Crystal; Space group; Functional; Remark; Result
amorphous Al56Si17La16Hf11 oxide; -; ML-r2SCAN+rVV10; a learned potential made the glass; density 4.43 g/cm³
MgBeTe2; R3m; ML-r2SCAN and r2SCAN+rVV10; -; static dielectric constant 8.1
thulium oxysulfide; P-3m1; ML-DFT-HSE06; -; electronic permittivity 4.52
C13H16I2Hf; P1; ML-r2SCAN+rVV10; -; formation energy -0.15 eV/atom